Approximate values from a learned model for possibly hypothetical materials (not calculations):

| Formula | Space group | System | Theory | Remark | Result |
|---|---|---|---|---|---|
| Ca2GaScO5 | Ima2 | at 300 K | ML-DFT-r2SCAN | - | percent 4-phonon contribution to τ⁻¹ of heat-carrying phonons 11 |
| K2Se2O5 | Pmc21 | - | ML-DFT-r2SCAN | - | estimated derivative of the smallest direct gap with respect to ln V 1.4 eV |
| Ce6Os7Al16 | P4mm | - | ML-DFT-r2SCAN | - | bulk modulus 115 GPa |
| NiV(BO3)2 | P-1 | - | ML-r2SCAN+U | - | Js 0.03 T |
| LiY2AgTe2Se2 | P-1 | at T = 300 K | ML-DFT-r2SCAN | - | median free path ℓ of the phonons that carry heat 24 nm |
| YScWO6 | P1 | at 300 K | ML-DFT-r2SCAN | - | lattice thermal diffusivity αL 1.7 mm²/s |
| SrCaAuZn | R3m | - | ML-DFT-r2SCAN | probably metallic, and in good metals electrons carry most of the heat | κL,min 0.31 W m-1 K-1 |
| CsNb3O8 | P-3m1 | - | ML-r2SCAN+U | - | basal-plane hole effective mass 3 m0 |
| RbSr42V7Hg4Au7 | P1 | - | ML-DFT-r2SCAN | - | minimum plasma frequency 0.9 eV |
| C17H20O3 | P-1 | - | ML-r2SCAN+rVV10 | - | bulk modulus 10 GPa |
| HfRhN | P42/mmc | - | ML-DFT-r2SCAN | - | elastic constant C11 425 GPa |
| KNb3Co4Se12 | Amm2 | - | ML-r2SCAN + SOC | - | energy separation of the spin-split conduction bands 1 meV |